These calculated values have been blurred a little, so none is exact

| Formula | Symmetry | Case | Functional | Remark | Result |
|---|---|---|---|---|---|
| 4H-silicon carbide | - | interstitial hydrogen atom neighboring a chlorine substitutional on carbon | approximate HSE06 | - | binding energy (positive if they attract) (Cl_C(+3) + H_i(-1) → Cl_C–H_i(+2)) 2.31 eV |
| cubic scandium oxide | - | fluorine substitutional on oxygen neighboring an aluminum substitutional on scandium | approximate HSE06 | - | binding energy (positive if they attract) (Al_Sc(0) + F_O(+1) → Al_Sc–F_O(+1)) -0.25 eV |
| alpha-quartz germanium dioxide | #152 | nitrogen substitutional on oxygen neighboring a hafnium substitutional on germanium | approximate HSE06 | - | transition level above valence band (0/-1) 3.63 eV |
| GaN (gallium nitride) | - | Pd_i migration, +2 charge state, unpaired electrons: 2 | approximate HSE06 | If the spin changes on the way, to 0 unpaired electrons, the barrier in r2SCAN could be as low as 0.41 eV; If the spin changes on the way, to 0 unpaired electrons, the barrier in HSE06 could be as low as 0.44 eV | migration barrier (within the (0 0 1) plane) 0.95 eV |
| monoclinic gallium oxide | - | tin substitutional on gallium neighboring a calcium substitutional on gallium | approximate HSE06 | - | binding energy (positive if they attract) (Ca_Ga(-1) + Sn_Ga(+1) → Ca_Ga–Sn_Ga(0)) 0.58 eV |
| monoclinic zirconia | #14 | chlorine substitutional on oxygen neighboring an aluminum substitutional on zirconium | approximate HSE06 | - | binding energy (positive if they attract) (Fermi level at mid-gap) 1.63 eV |
| monoclinic HfO2 | P21/c | Si on Hf's site next to Zr on Hf's site | approximate HSE06 | some electrons of Si_Hf–Zr_Hf(-2) may be the host's own; some electrons of Si_Hf(-2) may be the host's own | binding energy (positive if they attract) (Si_Hf(-2) + Zr_Hf(0) → Si_Hf–Zr_Hf(-2)) -0.11 eV |
| Si (silicon) | - | interstitial fluorine atom neighboring a germanium substitutional | approximate HSE06 | - | binding energy (positive if they attract) (Ge_Si(0) + F_i(-1) → Ge_Si–F_i(-1)) 0.41 eV |
| wurtzite AlN | P63mc | C on N's site next to Zr on Al's site | approximate HSE06 | C_N–Zr_Al(+4) may not be converged | binding energy (positive if they attract) (C_N(+3) + Zr_Al(+1) → C_N–Zr_Al(+4)) -0.57 eV |